ML estimates for known or invented materials (not first-principles results)

PbRb2O3 (space group Cmc21) / ML-GW (G₀W₀@r²SCAN) / estimated band-gap energy: 3.42 eV
BaGa2As2 (space group P21/c) / ML-DFT-r2SCAN / G-modulus: 26.8 GPa
(001) Zn4Li10O9 surface (space group P42/nmc), from the bulk band edges / ML-DFT-HSE06 / IP: 5.20 eV
1L HfS2 on a Cu3Au (111) electrode / ML-r²SCAN+rVV10 with HSE06 band edges (remark: this method failed a lab check) / n-type SBH: 0.27 eV
amorphous Si68Al22Y10 oxide / ML-DFT-HSE06 (remark: a learned potential made the glass) / estimated bandgap energy with band tails included: 5.90 eV
Sn4AuCa11Te16 (space group Cm) / ML-HSEsol / estimated band-gap energy: 0.15 eV
(0001) Mg22ScTb6 surface (space group R3m) / ML-r²SCAN+rVV10 / specific surface energy: 1.00 J/m^2
AlB2-type YSi2 (10-10) deposited on hexagonal InN (10-10) / ML-r²SCAN+rVV10 with HSE06 band edges (remark: this method failed a lab check) / n-type SBH: -0.81 eV